Estimates for ideal, clean interfaces

With ML-estimated r2SCAN+rVV10, we obtain for orthorhombic Zn2SnO4(010) [spinel (110)] grown on cubic BeS(110) a work of separation of 1.55 J m⁻².